Machine-learning estimates, not calculations

Task: estimate the ML-estimated r2SCAN+rVV10 result for the Al(001)/TiSi2(010) (C49 type) interface (remark: this method has passed no lab check, and failed one on pairs that react).
Answer: work of separation 2.66 J/m²

Q: What does ML-estimated r2SCAN+rVV10 give for a film of LaMg(110) (Pm-3m) on RbTmS2(0001) (R-3m) (remark: this method failed a lab check: work of separation)?
A: The work of separation is 0.19 J/m².